Rough figures, taken from calculations and perturbed at random

According to approximate hybrid DFT (HSE06), Sc on Hf's site next to a vacancy of O in HfZrO4 (Pc) (an ordered alloy) has a transition level above valence band (+2/+1) of 0.19 eV.

According to approximate hybrid DFT (HSE06), the vacancy–F complex (V_Be–F_O) in wurtzite BeO has a binding energy (positive if they attract) (F_O(+1) + v_Be(-1) → F_O–v_Be(0)) of 2.24 eV.

According to approximate hybrid DFT (HSE06), the Ca–C complex (Ca_Ga–C_N) in GaN has a binding energy (positive if they attract) (C_N(0) + Ca_Ga(-1) → C_N–Ca_Ga(-1)) of 0.2 eV.

According to approximate hybrid DFT (HSE06), Y on Sn's site next to interstitial H in α-SnO (P4/nmm) (remark: at or just beyond a band edge in HSE06) has a transition level above valence band (+2/0) of -0.24 eV.

At the approximate hybrid DFT (HSE06) level, a vacancy of O next to a vacancy of O in beta-Ga2O3 (C2/m) shows a binding energy (positive if they attract) (v_O(0) + v_O(+2) → v_O–v_O(+2)) of 0.72 eV.

At the approximate hybrid DFT (HSE06) level, a silicon–oxygen divacancy (V_Si–V_O) in sinoite (Si₂N₂O) (remark: v_O–v_Si(-3) may not be converged) shows a transition level above valence band (-2/-3) of 4.3 eV.

According to approximate hybrid DFT (HSE06), the Si–Ge complex (Si_Y–Ge_Y) in cubic Y₂O₃ (Ia-3) has a binding energy (positive if they attract) (Ge_Y(-1) + Si_Y(-1) → Ge_Y–Si_Y(-2)) of 0.69 eV.

At the approximate hybrid DFT (HSE06) level, the vacancy–Al complex (V_Ga–Al_Zn) in InGaZnO₄ (P2/m) (an ordered alloy) (remark: Al_Zn–v_Ga(-2) can rearrange into a lower defect; Al_Zn–v_Ga can rearrange into a lower defect; v_Ga can rearrange into a lower defect) shows a binding energy (positive if they attract) (Al_Zn(+1) + v_Ga(-3) → Al_Zn–v_Ga(-2)) of 1.24 eV.

At the approximate hybrid DFT (HSE06) level, N on P's site next to N on P's site in zinc-blende InP (F-43m) shows a binding energy (positive if they attract) (between neutral defects) of 0.2 eV.

At the approximate DFT (r2SCAN) level, Ti migration by the interstitial mechanism in GeO2 (P3121) (α-quartz, charge +4) shows a migration barrier (along [0 0 1]) of 1.37 eV.

At the approximate hybrid DFT (HSE06) level, a N interstitial defect in 4H-SiC (remark: N_i can rearrange into a lower defect) shows a transition level above valence band (+1/0) of 1 eV.

At the approximate DFT (r2SCAN) level, Cu-vacancy-assisted migration of Cu-site Ag in Cu shows a migration barrier (in all three dimensions) of 1.35 eV.

According to approximate hybrid DFT (HSE06), C on Si's site next to a vacancy of Si in α-quartz SiO2 (P3221) (remark: C_Si–v_Si(0) may not be converged; the host may rearrange around C_Si–v_Si(-1); C_Si–v_Si can rearrange into a lower defect) has a transition level above valence band (0/-1) of 4.19 eV.

At the approximate DFT (r2SCAN) level, Bᵢ migration in zircon-type ZrSiO₄ (I4₁/amd) (singly negative) shows a migration barrier (in all three dimensions) of 0.82 eV.

According to approximate DFT (r2SCAN), Ptᵢ migration in GaP (net charge 0) has a migration barrier (in all three dimensions) of 0.43 eV.

According to approximate hybrid DFT (HSE06), Mg on Ti's site next to Mg on Ti's site in anatase TiO2 (I41/amd) (remark: the host may rearrange around Mg_Ti–Mg_Ti(0)) has a binding energy (positive if they attract) (Mg_Ti(0) + Mg_Ti(0) → Mg_Ti–Mg_Ti(0)) of 0.84 eV.